Estimated by a model fitted to DFT

We ran ML-predicted HSE06 on the nearest-neighbour configuration of Al on the Hf sublattice and an extra Ni atom between lattice sites in HfO2 (Pca21) and found that its fixed-charge binding energy for Al_Hf(-1) + Ni_i(+2) → Al_Hf–Ni_i(+1) is 1.3 eV.
We ran ML-HSE06 on C at a site normally held by N and an extra F atom between lattice sites on neighbouring sites in α-GaN and found that its energy lowering upon pairing, C_N(+1) + F_i(+1) → C_N–F_i(+2) is 2.68 eV.
When the Ga_Al-Na_Al complex in α-Al2O3 is calculated with estimated HSE06, the binding energy of the -1 complex is 0.13 eV.
We ran estimated HSE06 on the Mg-on-Si substitution with the Si_C substitutional defect as its nearest neighbour in 4H-SiC (P63mc) and found that its binding energy (positive if they attract) (between neutral defects) is 1.42 eV.
We ran ML-HSE06 on the first-neighbour pair formed by the W-on-In substitution and the Zr-on-Ga substitution in InGaZnO4 (P2/m) (an ordered alloy) and found that its binding energy (positive if they attract) (W_In(+2) + Zr_Ga(+1) → W_In–Zr_Ga(+3)) is -0.41 eV.